Ra2Sr2Bi6MoP4O26 [P21/c] was studied in ML-r2SCAN + spin-orbit coupling, where its spin splitting Δ_CB equals 0.0 meV.
KB4O6 [R-3] was studied in ML-r2SCAN + spin-orbit coupling, where its spin splitting Δ_CB equals 0.0 meV.